{"compound": "BeZnGe2As4", "space_group": "No. 82", "system": "at 300 K", "method": "ML-r²SCAN+rVV10", "isotope-pure lattice thermal conductivity (LTC) [W m-1 K-1]": 30.0}
{"compound": "CH7N5O3", "space_group": "No. 2", "system": "at 300 K", "method": "ML-r²SCAN+U", "isotope-pure lattice thermal conductivity (LTC) [W m-1 K-1]": 2.33}
{"compound": "Mg7MoH2W3N12", "space_group": "C2", "method": "ML-r²SCAN+rVV10", "average LTC at 300 K excluding isotope scattering, from r2SCAN Boltzmann transport calculations [W m-1 K-1]": 21.4}
{"compound": "Mo2SiO6", "space_group": "No. 164", "system": "temperature: 300", "method": "ML-r²SCAN+rVV10", "average LTC at 300 K excluding isotope scattering, from r2SCAN Boltzmann transport calculations [W m-1 K-1]": 49}
{"compound": "CaY2O2S2", "space_group": "No. 149", "method": "ML-r²SCAN+rVV10", "average LTC at 300 K excluding isotope scattering, from r2SCAN Boltzmann transport calculations [W m-1 K-1]": 7.7}
{"compound": "LaYV2O4", "space_group": "No. 62", "system": "at 300 K", "method": "ML-r²SCAN+U", "isotope-pure lattice thermal conductivity (LTC) [W m-1 K-1]": 7.3}
{"compound": "magnesium silicon nitride", "space_group": "No. 8", "system": "at 300 K", "method": "ML-r2SCAN meta-GGA", "isotope-pure lattice thermal conductivity (LTC) [W m-1 K-1]": 71}
{"compound": "BaCa2O3", "space_group": "No. 12", "method": "ML-r2SCAN meta-GGA", "average LTC at 300 K excluding isotope scattering, from r2SCAN Boltzmann transport calculations [W m-1 K-1]": 2.86}
{"compound": "Sr4ZrGe3O12", "space_group": "No. 1", "method": "ML-r2SCAN meta-GGA", "average LTC at 300 K excluding isotope scattering, from r2SCAN Boltzmann transport calculations [W m-1 K-1]": 1.58}
{"compound": "MgCdBe2Te4", "space_group": "No. 121", "system": "at 300 K", "method": "ML-r²SCAN+rVV10", "isotope-pure lattice thermal conductivity (LTC) [W m-1 K-1]": 8.5}
{"compound": "La3AlVS7", "space_group": "No. 173", "method": "ML-r²SCAN+rVV10", "average LTC at 300 K excluding isotope scattering, from r2SCAN Boltzmann transport calculations [W m-1 K-1]": 2.32}
{"compound": "CoZn2O3", "space_group": "No. 9", "method": "ML-r²SCAN+rVV10", "average LTC at 300 K excluding isotope scattering, from r2SCAN Boltzmann transport calculations [W m-1 K-1]": 32.3}
{"compound": "ZrSnSe3", "space_group": "Pnma", "system": "at 300 K", "method": "ML-r²SCAN+rVV10", "isotope-pure lattice thermal conductivity (LTC) [W m-1 K-1]": 1.50}
{"compound": "BeZn2S3", "space_group": "No. 44", "method": "ML-r²SCAN+rVV10", "average LTC at 300 K excluding isotope scattering, from r2SCAN Boltzmann transport calculations [W m-1 K-1]": 23.0}
{"compound": "Mg4MnTe5", "space_group": "No. 82", "method": "ML-r²SCAN+rVV10", "average LTC at 300 K excluding isotope scattering, from r2SCAN Boltzmann transport calculations [W m-1 K-1]": 11.5}
{"compound": "Ba3GeAs4", "space_group": "No. 62", "system": "at 300 K", "method": "ML-r²SCAN+rVV10", "isotope-pure lattice thermal conductivity (LTC) [W m-1 K-1]": 1.03}